Machine-learning estimates, not calculations

Al2O3 (C2/m), Ag migration by the interstitial mechanism, θ-phase, charge 0 / surrogate HSE06 / migration barrier: 0.19 eV
bixbyite Y2O3, Mg-on-Y substitution and the Zn-on-Y substitution on neighbouring sites / ML-HSE06 / fixed-charge binding energy for Mg_Y(0) + Zn_Y(0) → Mg_Y–Zn_Y(0): 0.95 eV
zinc-blende AlAs, interstitially diffusing Be, q = +2 / surrogate HSE06 / migration enthalpy: 0.57 eV
hexagonal La2O3 (P-3m1), beryllium replacing a lanthanum atom next to silicon substituting for lanthanum / surrogate HSE06 (remark: shallow levels aren't counted) / -3/-4 thermodynamic level below the CBM: 0.22 eV
rutile GeO2, vacancy of Ge next to interstitial C / ML-estimated HSE06 / equilibrium binding energy at the valence band's top: 3.52 eV
wurtzite GaN, Mn on the Ga site next to a C_i interstitial / estimated HSE06 / pair binding energy at total charge 0: 1.58 eV
rhombohedral LaAlO3 (R-3c), C on La's site next to Hf on Al's site / ML-predicted HSE06 / binding energy (positive if they attract) (Fermi level at mid-gap): 0.52 eV
monoclinic HfO2, P on Hf's site next to Zr on Hf's site / ML-estimated HSE06 (remark: shallow levels aren't counted) / transition level for -1/-3 relative to the VBM: 5.04 eV